# Neural-network predictions for known or invented materials (not first-principles results)

[ML-r2SCAN+rVV10] ZnTlKFr5Br9 (P1): hole effective mass mh* = 4.2 m₀
[ML-DFT-r2SCAN] NbTi4Hf (P2_1/m): estimated electronic band gap = 0.00 eV
[ML-r2SCAN+U] AgCoScF6 (P-31c) (remark: without LO-TO splitting): highest phonon wavenumber at q = 0 (without LO–TO splitting) = 518 cm^-1
[ML-r2SCAN+rVV10] AlBa3P3 (C222) (remark: without LO-TO splitting): highest phonon wavenumber at q = 0 (without LO–TO splitting) = 392 cm^-1
[ML-DFT-r2SCAN] Ca3Hf5O3Sb5 (P4/mmm): G = 34.6 GPa
[ML-DFT-r2SCAN] Ag9Mg7Sb8 (P-6m2): ΔEf = -0.19 eV/atom
[ML-DFT-r2SCAN] amorphous Hf62Lu19B19 (at.%) (remark: a learned potential made the glass): formation energy per atom (E_form) = -0.09 eV/atom
[ML-r2SCAN+rVV10] ScO2 (P-1), at 300 K: phonon thermal conductivity of the isotopically pure crystal = 12.5 W/m·K